Calculated results with some random noise added

Calculations on a Zr-for-Al substitution paired with a Ca-for-Al substitution in corundum (alumina) with approximate HSE yield a (+2/+1) charge transition level above the VBM of 0.12 eV.

With approximate HSE, we obtain for a F-for-O substitution paired with a C-for-O substitution in monoclinic ordered Hf0.5Zr0.5O2 (Pc) (long-range-ordered alloy) a (-2/-3) charge transition level above the VBM of 5.66 eV.

Calculations on a N-for-O substitution paired with a N-for-O substitution in tetragonal rutile tin dioxide with approximate HSE yield a (-1/-2) charge transition level above the VBM of 2.83 eV.

Calculations on C on O's site in HfO2 (Pca21) with approximate HSE yield a (-1/-2) charge transition level above the VBM of 2.8 eV.